Estimates for ideal, clean interfaces

At the ML-estimated r2SCAN+rVV10 level, RbBr(100) [Fm$\bar{3}$m]/CaZn$_2$As$_2$(0001) [P$\bar{3}$m1] shows a work of separation of 0.4 J/m².
At the ML-estimated r2SCAN+rVV10 level, YNi$_2$(111) [Fd$\bar{3}$m]/SiO$_2$(101) [I$\bar{4}$2d] (remark: this method failed a lab check: work of separation) shows a work of separation of 3.3 J/m².
According to ML-estimated r2SCAN+rVV10, BiNbO$_4$(100) [Pnna]/RbTbSe$_2$(10$\bar{1}$4) [R$\bar{3}$m] has a work of separation of 0.8 J/m².
At the ML-estimated r2SCAN+rVV10 level, Ti$_5$Si$_3$(10$\bar{1}$0) [P6$_3$/mcm]/VTc(110) [Pm$\bar{3}$m] shows a work of separation of 5.5 J/m².
According to ML-estimated r2SCAN+rVV10, Sb$_2$TeSe$_2$(0001) [R3m]/V$_2$O$_5$(001) [P2$_1$/m] has a work of separation of 0.3 J/m².
At the ML-estimated r2SCAN+rVV10 level, YSi$_2$(101) [I4$_1$/amd]/Pd$_3$Sn(110) [Pm$\bar{3}$m] shows a work of separation of 3.2 J/m².
At the ML-estimated r2SCAN+rVV10 level, Pm-3m YPd3(111) on R-3c CaCO3(0001) (remark: this method failed a lab check: work of separation) shows a work of separation of 0.8 J/m².
At the ML-estimated r2SCAN+rVV10 level, Cu(001) on a N-ended ε-TaN-structured TaN(11$\bar{2}$1) substrate (remark: this method has passed no lab check, and failed one on pairs that react) shows a work of separation of 2.5 J/m².
At the ML-estimated r2SCAN+rVV10 level, Fm-3m GeTe(110) on Fdd2 Ba3P4(110) shows a work of separation of 0.7 J/m².
According to ML-estimated r2SCAN+rVV10, I4/mmm TiH2(112) on I4/mmm Ca4As2O(001) (remark: this method failed a lab check: work of separation) has a work of separation of 1.5 J/m².
At the ML-estimated r2SCAN+rVV10 level, P63/m Nb3Te4(10-10) on P63/mmc BN(0001) (remark: this method failed a lab check: work of separation) shows a work of separation of 0.5 J/m².
According to ML-estimated r2SCAN+rVV10, NiSb$_2$(010) [Pnnm]/BiGaO$_3$(001) [Pcca] (remark: this method failed a lab check: work of separation) has a work of separation of 0.6 J/m².
According to ML-estimated r2SCAN+rVV10, SrTl(110) [Pm$\bar{3}$m]/Tl(10$\bar{1}$0) [P6$_3$/mmc] has a work of separation of 1 J/m².
At the ML-estimated r2SCAN+rVV10 level, Ru$_4$Si$_3$(010) [Pnma]/Ti(0001) [P6$_3$/mmc] shows a work of separation of 5.1 J/m².
According to ML-estimated r2SCAN+rVV10, BaAu$_2$P$_4$(001) [Fddd]/BN(110) [F$\bar{4}$3m] has a work of separation of 0.6 J/m².
At the ML-estimated r2SCAN+rVV10 level, YGe(111) [Cmcm]/Zr$_2$InN(0001) [P6$_3$/mmc] shows a work of separation of 2.9 J/m².
According to ML-estimated r2SCAN+rVV10, HfSe$_2$(0001) [P$\bar{3}$m1]/Si(111) [Fd$\bar{3}$m] has a work of separation of 1 J/m².
At the ML-estimated r2SCAN+rVV10 level, YCrO$_3$(100) [Pnma]/BiOF(001) [P4/nmm] shows a work of separation of 1 J/m².
At the ML-estimated r2SCAN+rVV10 level, C2/m TaTe2(20-1) on C2/c Cu6Sn5(100) shows a work of separation of 0.7 J/m².
At the ML-estimated r2SCAN+rVV10 level, NiSi(001) [Pnma]/CdP$_2$(010) [Pna2$_1$] (remark: this method failed a lab check: work of separation) shows a work of separation of 1.4 J/m².
According to ML-estimated r2SCAN+rVV10, Mg(0001) on a rutile-structured GeO$_2$(101) substrate (remark: this method failed a lab check: a work of adhesion's change between two substrates) has a work of separation of 3.2 J/m².
At the ML-estimated r2SCAN+rVV10 level, W(111) [Im$\bar{3}$m]/Cs$_2$HgO$_2$(101) [I4/mmm] (remark: this method failed a lab check: work of separation) shows a work of separation of 1.3 J/m².
At the ML-estimated r2SCAN+rVV10 level, I-42d MgGeP2(100) on Fm-3m LiI(110) shows a work of separation of 0.4 J/m².
At the ML-estimated r2SCAN+rVV10 level, Fm-3m Al(111) on I4/mmm Na2HgO2(001) (remark: this method failed a lab check: work of separation) shows a work of separation of 1.1 J/m².